Values estimated by a neural network for real and hypothetical materials

When Ga and Ca on each other's sites in Ca6GaO8 (Fm-3m) (charge: 0) is calculated with ML-DFT (r2SCAN), the energy cost of swapping two nearby atoms is 1.86 eV.
When the Pt₃Sn(111)–single-layer ZrSe₂ interface is calculated with ML-r²SCAN+rVV10 with HSE06 band edges (remark: this method failed a lab check), the Schottky barrier to the conduction band is 0.33 eV.